Surrogate-model predictions.

Calculations on non-crystalline (HfO2)0.46(In2O3)0.149(SnO2)0.264(WO3)0.126 with ML-r2SCAN+rVV10 (remark: a learned potential made the glass) yield a density of 7.79 g/cm³.

With ML-r2SCAN meta-GGA, we obtain for Co9FeGa8Ti12 (P4/mmm, tetragonal) a bulk modulus K of 153 GPa.

Calculations on Al0.75Ga0.25Sb/GaSb on InAs(001) with ML-HSE06 + spin-orbit coupling (remark: this method failed a lab check) yield a ΔE_c (second layer relative to the first layer) of -0.38 eV.

With ML-r2SCAN meta-GGA, we obtain for a (111)-oriented BeMg26O27 surface (F-43m, cubic) an ionization energy of 4.78 eV.